| Formula | Symmetry | Theory | Result |
|---|---|---|---|
| Ba2Mg4SnSi3 | P-4m2 | ML-r2SCAN meta-GGA | ω_p 4.20 eV |
| Sr3PtSn3 | Imm2 | ML-r2SCAN, from the Fermi surface | ⟨ħω_p⟩ 2.75 eV |